At the ML-RPBE level, a (120) slab of Cr4In (I4/m) shows a RPBE Ead(CH3) of 0.36 eV.
At the ML-RPBE level, a (001) slab of CaYGe2 (Amm2) shows a ΔE_N (RPBE) of -0.37 eV.
According to an ML model of the study of adsorption in HSE06 (starting from r²SCAN's structures), a (001) slab of Zr2CoTa (Amm2) has a DFT-HSE06 adsorption energy of atomic sulfur of -3.65 eV.
At the ML-RPBE level, the (20-1) surface of Ni2GaSi (C2) shows a RPBE Ead(CO) of -1.06 eV.
According to an ML model of the study of adsorption in HSE06 (starting from r²SCAN's structures), the (0001) surface of Y2Zr4HgRh (R3m) has a DFT-HSE06 adsorption energy of atomic hydrogen of -1.12 eV.
According to an ML model of the study of adsorption in HSE06 (starting from r²SCAN's structures), a (101) slab of TlBiW2O8 (C2/c) has a DFT-HSE06 adsorption energy of atomic nitrogen of 2.66 eV.
At the ML-RPBE level, the (130) surface of Sc3Ag3In8 (Immm) shows a ΔE_O (RPBE) of -1.81 eV.
At the ML model of the study of adsorption in HSE06 (starting from r²SCAN's structures) level, the (100) surface of Th2Ag2Sn (P4/mbm) shows a HSE06 adsorption energy of H2O of -0.76 eV.
At the ML model of the study of adsorption in HSE06+D4 (starting from r²SCAN+rVV10's structures) level, the (110) surface of TcRuSb (F-43m) shows a CO adsorption energy (HSE06+D4) of -2.27 eV.
According to ML-r2SCAN meta-GGA, a (0001) slab of Mo2N3 (P63/mmc) has a r²SCAN adsorption energy of H2O of -0.88 eV.
According to ML-RPBE, a (10-1) slab of NbW3C3N (P2/c) has a ΔE_N (RPBE) of -0.94 eV.
According to ML-RPBE, a (118) slab of CaMg2Ga2Cu4Pd (I4/mmm) has a ΔE_H (RPBE) of -0.27 eV.